Properties predicted by machine learning for possibly hypothetical materials.

Q: What does ML-DFT-r2SCAN give for Au2 La1 Na1 Sb2 (space group P-3m1)?
A: The shear modulus of elasticity is 25.9 GPa.

Q: What does ML-DFT-r2SCAN give for Cu1 O10 Ti3 Y2 (space group I-4m2)?
A: The shear modulus of elasticity is 74 GPa.